According to ML-r2SCAN with HSE06 band edges, the AgZn/GaAs(001) metal-semiconductor junction (remark: this method failed a lab check) has an electron barrier of 0.79 eV.

At the ML-r2SCAN with HSE06 band edges level, the MgEr/GaN(000$\bar{1}$) metal-semiconductor junction (remark: this method failed a lab check; 4f levels left out) shows an electron barrier of 0.27 eV.

According to ML-r2SCAN with HSE06 band edges, Mo3Si on SiGe(001) (remark: this method failed a lab check) has an electron barrier of 0.67 eV.

At the ML-r2SCAN with HSE06 band edges level, the ZrNi$_3$/4H-SiC(000$\bar{1}$) metal-semiconductor junction (remark: this method failed a lab check) shows an electron barrier of 1.34 eV.

At the ML-r2SCAN with HSE06 band edges level, the Zr$_3$Au/Si(111) metal-semiconductor junction, with interfacial As (remark: this method failed a lab check) shows an electron barrier of 0.31 eV.

According to ML-r2SCAN with HSE06 band edges, the V$_3$Sn/α-Ga$_2$O$_3$(11$\bar{2}$0) metal-semiconductor junction (remark: this method failed a lab check) has an electron barrier of 0.39 eV.

According to ML-r2SCAN with HSE06 band edges, the VIr/c-BN(110) metal-semiconductor junction (remark: this method failed a lab check) has an electron barrier of 3.17 eV.

At the ML-r2SCAN with HSE06 band edges level, the TaPd$_3$/InP(001) metal-semiconductor junction (remark: this method failed a lab check) shows an electron barrier of 0.40 eV.

According to ML-r2SCAN with HSE06 band edges, LaC2 on SiGe(001) (remark: this method failed a lab check) has an electron barrier of 0.44 eV.

At the ML-r2SCAN with HSE06 band edges level, the NiSi$_2$/O-terminated diamond(110) metal-semiconductor junction (remark: this method failed a lab check) shows an electron barrier of 3.14 eV.

At the ML-r2SCAN with HSE06 band edges level, the Fe$_2$P/Si(001) metal-semiconductor junction, with interfacial Be (remark: this method failed a lab check) shows an electron barrier of 0.49 eV.

At the ML-r2SCAN with HSE06 band edges level, FeCo2Ga on SiGe(110) (remark: this method failed a lab check) shows an electron barrier of 0.63 eV.